Properties predicted by machine learning for materials that may not exist:

ML-DFT-r2SCAN predicts that 3C-SiC(110) contacted by Fe3Si has an areal energy density of the interface of 3.09 J/m2.
ML-DFT-r2SCAN predicts that B4Mn3O12Tb in R32 (temp. 300 K) has a lattice thermal conductivity without isotope scattering of 3.6 W/m-K.
ML-HSEsol predicts that Ag2MgSSnTe3 in Cm has a predicted energy gap of 0.91 eV.
ML-r2SCAN+rVV10 gives rhombohedral GeSb2Te4(0001) with a fcc Ni(100) overlayer (remark: this method failed a lab check) an ideal work of separation of 2.01 J/m2.
ML-r2SCAN+rVV10 with HSE06 band edges gives P6/mmm MgB2(10-10) on P63/mmc InGaO3(0001) (remark: this method failed a lab check) an n-type barrier height of -0.39 eV.
ML-r2SCAN+rVV10 with HSE06 band edges predicts that substitutional Al on the Sb site in AsO3Sb in P21/c (remark: further charges may be stable) has an E(0/1-) - E_VBM of 3.52 eV.
ML-r2SCAN+rVV10 with HSE06 band edges gives the cubic BP(110)/cubic GaP(100) heterojunction, fit 2 a valence band step from GaP to BP of 0.16 eV.
ML-HSE06 + SOC gives Zn0.25Mg0.75S/ZnSe on Si0.5Ge0.5(001) (remark: this method failed a lab check) a conduction band step from Zn0.25Mg0.75S to ZnSe of -0.36 eV.
ML-DFT-r2SCAN predicts that CuNbMg6 in Fm-3m has a bulk modulus B_0 of 58 GPa.
ML-DFT-r2SCAN gives GaInMoO6 in P42nm a conduction-band effective mass of 0.99 m₀.
ML-HSE06 + SOC predicts that ZnSe/Se on Ge(001) (remark: this method failed a lab check) has a conduction band step from ZnSe to Se of -0.35 eV.
ML-r2SCAN+rVV10 predicts that P4/mmm MnPd(101) on P4/nmm ZrSiS(001) (remark: this method failed a lab check) has an ideal work of separation of 1.37 J/m2.
ML-r2SCAN with HSE06 band edges predicts that a Na vacancy defect in In2Na3P3S7Sn3Zn4 in P-1 (remark: further charges may be stable) has an E(1+/0) - E_VBM of 0.01 eV.
ML-r2SCAN+rVV10 gives EuLa4Y3S8 in R-3m an ω_p of 3.89 eV.
ML-r2SCAN+rVV10 with HSE06 band edges predicts that the tetragonal ScPO4(110)/apatite Ca5P3O12F(0001) heterojunction has a valence band step from Ca5P3O12F to ScPO4 of -0.47 eV.
ML-DFT-r2SCAN gives CaGa4Pt3 in P4/mmm a predicted energy gap of 0.00 eV.
ML-r2SCAN+rVV10 with HSE06 band edges gives Li on Cd's site in ZnCdSeTe in R3m (in the growth that favours it most) (remark: further charges may be stable) a formation energy with the Fermi level at midgap of -0.01 eV.
ML-r2SCAN with HSE06 band edges gives Mg on Ca's site in Cd6CaZr(BO3)6 in R-3 (in the growth that favours it most) (remark: further charges may be stable) a formation energy with the Fermi level at midgap of 0.30 eV.
ML-DFT-r2SCAN gives amorphous La0.51Sc0.25Si0.24O1.62 (remark: a learned potential made the glass) a predicted gap with tail states of 4.26 eV.
ML-DFT-r2SCAN gives the (11-26) surface of Pt12Y6Ga in R-3 a chlorine adsorption energy calculated with the r²SCAN functional of -2.37 eV.
ML-r2SCAN+rVV10 gives single-layer SnSe on an Os(10-10) electrode an unrelaxed work of adhesion of 3.29 J/m2.
ML-r2SCAN+rVV10 with HSE06 band edges predicts that Rh on W's site in WSeS in P-3m1 (remark: further charges may be stable) has an E(0/1-) - E_VBM of 0.74 eV.
ML-DFT-r2SCAN predicts that C6Mo4TiW in P-62m has a ΔH_f of -0.25 eV/atom.
ML-DFT-r2SCAN gives the (201) surface of LaPd2Te2 in Pnma a workfunction of 4.06 eV.
ML-r2SCAN+rVV10 gives amorphous Si82La15Zr3 oxynitride with 35% N (remark: a learned potential made the glass) a mass density (ρ) of 3.43 g/cm^3.
ML-r2SCAN+U gives ordered Si2Mo0.5W0.5O6(001) in C2 a surface energy γ of 1.22 J/m2.
ML-DFT-r2SCAN gives Ru5Ta2Ti3 in C2/m a bulk modulus B_0 of 248 GPa.
ML-DFT-r2SCAN predicts that a neutral Be vacancy defect in BeNiSb in F-43m (Be-rich limit) has an energy of formation of 0.50 eV.
ML-RPBE gives Cr7IrK3O17Y2(001) in C2/m an energy of hydrogen adsorption with the revised Perdew–Burke–Ernzerhof (RPBE) functional of -0.18 eV.
ML-DFT-r2SCAN predicts that Be5Mo9O12SSe in P1 (temp. 300 K) has a lattice thermal conductivity without isotope scattering of 13.1 W/m-K.
ML-r2SCAN+rVV10 with HSE06 band edges predicts that substitutional Zn on the Cu site in BaCuSe3Y in Cmcm (under the most favorable growth conditions for the defect) (remark: further charges may be stable) has a formation energy with the Fermi level at midgap of 0.19 eV.
ML-r2SCAN with hybrid band edges gives amorphous Ho0.6Ta0.4O1.9 on GaAs (remark: a learned potential made the glass; this method failed a lab check; 4f levels left out) an electron injection barrier of 1.80 eV.